- Mg in P6₃/mmc, dilute Ge impurity: ML-r2SCAN enthalpy of solution from the pure element -0.2 eV
- A15 Nb, dilute La impurity: ML-r2SCAN enthalpy of solution from the pure element 1.9 eV
- Sn in Fd3̄m, dilute W impurity: ML-r2SCAN enthalpy of solution from the pure element 3.8 eV